Estimated by a model fitted to DFT

surrogate r2SCAN+rVV10 gives Cd(0001) on TaN-ended TaN(10−11) (tungsten carbide structure) (remark: this method has passed no lab check, and failed one on pairs that react) a reversible work per unit area to separate the interface into two free surfaces of 1.7 J/m^2.
surrogate r2SCAN+rVV10 predicts that the Ba2ZnAs2(010)/SrCl2(110) interface has a work per unit area to separate the interface into two free surfaces of 0.5 J/m^2.
surrogate r2SCAN+rVV10 predicts that a Ga(010)/NiSi(011) (MnP structure) stack (remark: this method has passed no lab check, and failed one on pairs that react) has a reversible work per unit area to separate the interface into two free surfaces of 2.23 J/m^2.
surrogate r2SCAN+rVV10 gives the Bi(0001)/PtTe(0001) interface a work per unit area to separate the interface into two free surfaces of 0.48 J/m^2.
surrogate r2SCAN+rVV10 gives Pmmn Cu3Al(100) on P-31m CaSb2O6(10-11) (remark: this method failed a lab check: work of separation) a work per unit area to separate the interface into two free surfaces of 1.83 J/m^2.
surrogate r2SCAN+rVV10 gives P-6m2 WC(10-10) on Fm-3m PbTe(100) (remark: this method failed a lab check: work of separation) a work per unit area to separate the interface into two free surfaces of 0.9 J/m^2.
surrogate r2SCAN+rVV10 gives the GdVO4(100)/LiZnN(110) interface a work per unit area to separate the interface into two free surfaces of 0.92 J/m^2.
surrogate r2SCAN+rVV10 predicts that the K(110)/Hf3Te2(001) interface has a work per unit area to separate the interface into two free surfaces of 0.56 J/m^2.
surrogate r2SCAN+rVV10 predicts that Ce(001) on B-ended HfB2(0001) (aluminium diboride structure) (remark: this method has passed no lab check, and failed one on pairs that react) has a reversible work per unit area to separate the interface into two free surfaces of 5.06 J/m^2.
surrogate r2SCAN+rVV10 gives the NiSi2(110)/SiC2N4(110) interface (remark: this method failed a lab check: work of separation) a work per unit area to separate the interface into two free surfaces of 0.55 J/m^2.
surrogate r2SCAN+rVV10 gives the rock-salt NbN(100)/ErMg(100) interface a work per unit area to separate the interface into two free surfaces of 2.44 J/m^2.
surrogate r2SCAN+rVV10 predicts that the NiSb2(010)/RuSi(110) interface (remark: this method failed a lab check: work of separation) has a work per unit area to separate the interface into two free surfaces of 2.14 J/m^2.
surrogate r2SCAN+rVV10 gives the LaMg(100)/HoMg(100) interface a work per unit area to separate the interface into two free surfaces of 1.66 J/m^2.
surrogate r2SCAN+rVV10 predicts that the AgGaS2(101)/Ba2ZrO4(001) interface has a work per unit area to separate the interface into two free surfaces of 0.89 J/m^2.
surrogate r2SCAN+rVV10 gives I41md NbP(001) on C2/m Y2Si2O7(110) (remark: this method failed a lab check: work of separation) a work per unit area to separate the interface into two free surfaces of 2.03 J/m^2.
surrogate r2SCAN+rVV10 predicts that the MgS(100)/YTaO4(001) interface has a work per unit area to separate the interface into two free surfaces of 1.54 J/m^2.